Estimates, from a fitted model

For each compound: ML-estimated Young's modulus [GPa]; ML-estimated CTE [10⁻⁶/K]
Nb0.9W0.1C = 490 7.3
O2.9285Ni1.8446Co0.205Fe0.022 = 170 10.4
BiDy(BO3)2 = 130 13.6
Ge2Cl2O = 23 23.1
Tm2Fe2SiC4 = 210 9.2
Hf0.53Zr0.47B2 [P6/mmm] = 538 5.8
Ag2HgGe2S6 = 43 10.3
Ti3Si0.5Sn0.5C2 [P63/mmc, no. 194] = 300 9.2
GdNi3Pd9 = 160 12.5
Mg3As1.5Fe0.441Ru0.049Te0.01 = 90 15.7
B6Sb = 350 5.1
La2Si3 = 110 12.3
Ti0.56V0.44 = 80 8.7
ScB2C2 = 270 9.3
K0.85Cs0.15CeS2 = 57 16.5
CuGa0.18Al0.82O2 = 200 7.4
Ti0.91Nb0.09C [Fm-3m] = 470 8.2
H2Si2S5 = 19 18.2
Ni2Mn1.1In0.9 = 100 14.6
Ti0.15Ta0.85C = 530 7.1
Y3Nb2H12C12O11 = 44 17.9
TaCo2Ag6GeP23 = 120 9.9
Nd2Ge2O7 = 150 8.2
Ti6MgSiC4 [P63/mmc, no. 194] = 300 9.3
Ta1.33Cr1.67 = 260 7.1
Dy3Nb0.23Ta0.77O7 [Fm-3m, no. 225] = 210 8.6
Al12Nb = 130 16.7
Mn3Bi2 = 51 23.5
Ta0.33Al0.09Fe0.22Ni0.36 = 240 9.6
Dy3V2FeO11 = 140 5.4
Hf3Ce = 100 7.7